| Crystal | Space group | Case | Functional | Remark | Result |
|---|---|---|---|---|---|
| O$_3$Sb | P6$_3$/mmc, hexagonal | O diffusion via vacancies, path: the easiest | ML-r2SCAN on a learned potential's paths | - | migration energy 0.98 eV |
| BL Bi$_2$S$_3$ | - | - | ML-r2SCAN+rVV10 | this method failed a lab check | W$_{sep}$ 0.271 J m⁻² |
| non-crystalline Ga$_{0.54}$Nb$_{0.39}$P$_{0.07}$O$_{1.96}$ | - | - | ML-r2SCAN with HSE06's shift | a learned potential made the glass; this method failed a lab check | predicted Tauc band gap 4.48 eV |
| calcium metaantimonate (CaSb$_2$O$_6$) | Pmma, orthorhombic | (100) facet, from the bulk band edges | ML-DFT (r2SCAN) | - | ionization energy 7.37 eV |
| BL YCoBr | - | - | ML-r2SCAN+rVV10 | this method failed a lab check | W$_{sep}$ 0.260 J m⁻² |
| amorphous Ge25Ga21Te54 | - | - | an ML model of a learned potential | - | mass per unit volume 5.20 g cm⁻³ |
| Si$_3$N$_4$(10$\bar{1}$0) (α-silicon nitride structure) covered by Mg(0001) | - | - | ML-r2SCAN+rVV10 with HSE06 band edges | - | Φ$_{Bn}$ 3.46 eV |
| TaPt3 on ZnO(0001) | - | - | ML-DFT (r2SCAN) | - | interfacial energy 1.17 J m⁻² |